Machine-learning estimates, not calculations

formula  symmetry  system  method  result
Si2N2O  Cmc21  S at a N site paired with interstitial Na  surrogate HSE06  binding energy of the neutral pair 2.76 eV
hafnon (HfSiO4)  -  Si self-interstitial adjacent to vanadium in an interstitial position  surrogate HSE06  binding energy (positive if they attract) (Si_i(-2) + vanadium_i(-1) → Si_i–vanadium_i(-3)) 1.11 eV
bixbyite In2O3  -  Be occupying one In site and Sn occupying one In site side by side  surrogate HSE06  pair binding energy (Be_In(-1) + Sn_In(+1) → Be_In–Sn_In(0)) 0.43 eV
zinc-blende ZnS  F-43m  1NN complex of C on the S sublattice with an interstitial C atom  ML-estimated HSE06  energy gain upon C_S(0) + C_i(+2) → C_S–C_i(+2) 2.84 eV
β-Ga2O3  -  one As atom in place of a host Ga atom directly beside the Cl-on-O substitution  ML-HSE06  energy gain upon As_Ga(0) + Cl_O(+1) → As_Ga–Cl_O(+1) 0.22 eV
monoclinic ZrO2  P21/c  nearest-neighbour configuration of an empty Zr lattice site and Mg at a site normally held by Zr  ML-predicted HSE06  association energy for Mg_Zr(-2) + v_Zr(-2) → Mg_Zr–v_Zr(-4) 0.16 eV
wurtzite AlN  -  C_N-Cr_i complex  estimated HSE06  pair binding energy (C_N(0) + Cr_i(+2) → C_N–Cr_i(+2)) 1.96 eV
baddeleyite-type HfO2  -  niobium atom occupying a hafnium site paired with a tantalum atom occupying a hafnium site  estimated HSE06  complex binding energy, Nb_Hf(0) + Ta_Hf(+1) → Nb_Hf–Ta_Hf(+1) 0.06 eV
diamond  -  complex of Cl at a C site and a Li_i interstitial  ML-predicted HSE06  binding energy (positive if they attract) (Fermi level at the valence band's top) -2.11 eV
alpha-GaN  -  Be on Ga's site next to Na on Ga's site  surrogate HSE06  binding energy of the 0 complex 1.23 eV
silicon  -  interstitial Mn as a nearest neighbour of In substituting for Si  ML-HSE06  fixed-charge binding energy for In_Si(-1) + Mn_i(+1) → In_Si–Mn_i(0) 0.71 eV
germanium  -  nearest-neighbour configuration of one Li atom in an interstitial position and substitutional As on the Ge site  estimated HSE06  binding energy (Fermi level at the valence band's top) -0.33 eV